Estimates from a network trained on simulations for real and hypothetical materials (not calculations)

Q: What does ML-r2SCAN+rVV10 give for Si0.85Y0.09Al0.06O0.943N0.655 glass (remark: a learned potential made the glass)?
A: The mean cation coordination number is 4.20.